Surrogate-model predictions for possibly hypothetical materials:

formula; method; valence band step from Ta₂O₅ to TiO₂ [eV]
TiO₂ (110) [P4₂/mnm]/Ta₂O₅ (111) [C2/c] heterostructure; ML-r2SCAN+rVV10 with HSE06 band edges; 0.1